# Surrogate-model predictions for materials that may not exist (not first-principles results)

With ML-DFT (r2SCAN), we obtain for CaTeO$_{3}$ (Pnma, no. 62) an effective longitudinal optical phonon frequency of 50.4 meV.
Calculations on ScBiO$_{3}$ (C2/c, no. 15) with ML-DFT (r2SCAN) yield an effective longitudinal optical phonon frequency of 55.3 meV.
With ML-DFT (r2SCAN), we obtain for Cr$_{5}$K$_{2}$O$_{8}$ (I4/mmm, no. 139) an effective longitudinal optical phonon frequency of 55.5 meV.
Calculations on Sc$_{3}$GaO$_{6}$ (Cmc2$_{1}$, no. 36) with ML-DFT (r2SCAN) yield an effective longitudinal optical phonon frequency of 76.8 meV.
With ML-r²SCAN+rVV10 and r²SCAN, we obtain for ordered Hg$_{0.25}$Zn$_{0.75}$Te (Pmn2$_{1}$, no. 31) an effective longitudinal optical phonon frequency of 18.9 meV.
With ML-r²SCAN+rVV10 and r²SCAN, we obtain for NaCd$_{2}$InSe$_{4}$ (I-42m, no. 121) an effective longitudinal optical phonon frequency of 24.0 meV.
With ML-DFT (r2SCAN), we obtain for KNaHgBr4 (P63) an effective longitudinal optical phonon frequency of 14.5 meV.
Calculations on Sr$_{2}$Sb$_{2}$O$_{7}$ (Imma, no. 74) with ML-DFT (r2SCAN) yield an effective longitudinal optical phonon frequency of 56.8 meV.
With ML-DFT (r2SCAN), we obtain for Ba$_{4}$Al$_{7}$GaTe$_{14}$Se$_{2}$ (P2$_{1}$2$_{1}$2, no. 18) an effective longitudinal optical phonon frequency of 18.2 meV.
Calculations on Sr2TiO(PO4)2 (Cc) with ML-DFT (r2SCAN) yield an effective longitudinal optical phonon frequency of 63.8 meV.
Calculations on Zr$_{3}$PbO$_{8}$ (P2, no. 3) with ML-DFT (r2SCAN) yield an effective longitudinal optical phonon frequency of 71.7 meV.
With ML-r²SCAN+rVV10 and r²SCAN, we obtain for PtTeO$_{3}$ (P2$_{1}$/m, no. 11) an effective longitudinal optical phonon frequency of 47.5 meV.
Calculations on Hf$_{2}$Ni$_{2}$InSb (I-42d, no. 122) with ML-DFT (r2SCAN) yield an effective longitudinal optical phonon frequency of 29.5 meV.
With ML-DFT (r2SCAN), we obtain for Zn$_{2}$AlRhO$_{5}$ (Cmc2$_{1}$, no. 36) an effective longitudinal optical phonon frequency of 65.8 meV.
With ML-DFT (r2SCAN), we obtain for Ca$_{5}$Al$_{2}$GaSnN$_{7}$ (P-1, no. 2) an effective longitudinal optical phonon frequency of 55.9 meV.
With ML-r²SCAN+rVV10 and r²SCAN, we obtain for Cs$_{4}$SrBr$_{6}$ (R-3c, no. 167) an effective longitudinal optical phonon frequency of 14.1 meV.